Machine-learning estimates for materials that may not exist (not calculations).

ML-HSE06 gives MnRu4Al3 (space group P4/mmm, #123) a predicted Eg of 0.00 eV. ML-r2SCAN gives Ba6Cu11F34 (space group P-1) a ΔHf of -2.70 eV/atom. ML-r2SCAN predicts that BaSrAg2O4 (space group I4/mmm, #139) has a Drude plasma energy ħΩ_p of 3.89 eV. ML-r²SCAN+U predicts that Li2Ba5W2TeO15 (space group P63mc) has a CBM effective mass of 2.52 m_0. ML-r²SCAN+rVV10 predicts that GdAG garnet has an effective mass of a hole (m*h) of 4.8 m_0. ML-PBEsol gives ZrSn2O6 (space group P42/mnm) a modulus of rigidity of 91 GPa. ML-r²SCAN+rVV10 predicts that Tl2TiBr2Cl4 (space group I4/mmm, #139) has a CBM effective mass of 2.45 m_0. ML-r²SCAN+D3 gives non-crystalline Ga24Ge18Se48S10 (remark: a learned potential made the glass) a predicted energy gap excluding band tails of 1.91 eV. ML-r²SCAN+rVV10 gives 2L-MgAsSe3 (remark: this method failed a lab check) a separation work of 0.242 J/m². ML-r2SCAN predicts that Ag2PdAs (space group F-43m) has an electron-phonon resistivity at 300 K of 32.7 μΩ·cm. ML-r²SCAN+rVV10 gives ZnBa2Ta3O9 (space group P-3m1) a bulk modulus of 203 GPa. ML-r2SCAN gives non-crystalline Zn0.75Zr0.25O0.94N0.206 (remark: a learned potential made the glass) a static dielectric constant ε0 of 17.2. ML-r²SCAN with HSE06's shift gives non-crystalline 51.5Ta2O5-48.5WO3 (mol%) (remark: a learned potential made the glass; this method failed a lab check) a predicted Tauc gap energy ET of 4.17 eV. ML-r²SCAN with HSE06 band edges predicts that the Hf(Sb) defect in calcium metaantimonate (space group P-31m, #162) (remark: further charges may be stable) has a charge-state transition level (+1/0) referenced to the VBM of 0.68 eV. ML-HSE06 predicts that Sb2O2(C4O4) (space group C2/m, #12) has a predicted Eg of 3.01 eV. ML-r²SCAN+rVV10 with HSE06 band edges gives Rh(001) on a berlinite-structured GaPO4(01−12) substrate an n-type Schottky barrier height of 2.71 eV.